Read every value below as a machine-learned estimate of what the stated method would give, not as a calculation or measurement. Some random noise has been added.

If you need the overall cluster binding energy (all species neutral, positive when more stable than the fully separated parts) for a dopant-vacancy complex of composition Sn3SiV in diamond-cubic Ge (Fd-3m, no. 227), ML-predicted HSE06 gives 1.5 eV.
ML-predicted HSE06 puts the binding energy of the complex (neutral pair from neutral constituents, > 0 is attractive) for the Pd_Ge–F_Ge complex in zincblende SiGe (#216, atomically ordered alloy) at 1.14 eV.
ML-predicted HSE06 binding energy for neutral pair from neutral constituents (positive means attraction) for Br on Si's site next to interstitial Hf in diamond cubic Si (Fd-3m): about 2.4 eV.
Using ML-predicted HSE06, we find that the binding energy (positive if they attract) (between neutral defects) for Zr on In's site next to interstitial Cu in zinc-blende InP (F-43m) is 0.6 eV.
Turning to a Co–Cr defect pair (Co_Si–Cr_Ge) in zinc blende Si₀.₅Ge₀.₅ (an ordered alloy), the ML-predicted HSE06 association energy (positive means attraction) for neutral pair from neutral constituents amounts to about 1.5 eV.
Question: For a Hf substitutional on Si paired with a B substitutional on Ge in zinc blende SiGe (long-range-ordered alloy), what is the binding energy (isolated defects minus complex) for neutral defects in ML-predicted HSE06? Answer: about 0.78 eV.
This section concerns a defect pair of a sodium dopant on a germanium site and a cobalt interstitial defect (Na_{Ge}–Co_{i}) in zinc-blende Si0.5Ge0.5 (F-43m, atomically ordered alloy), whose binding energy (positive if they attract) (between neutral defects) in ML-predicted HSE06 is 3.1 eV.
